Estimated by a model fitted to DFT

Formula  System  Theory  Neutral complex dissociation energy [eV]
4H-SiC  Pt on C's site next to Pt on Si's site  ML-predicted HSE06  2.61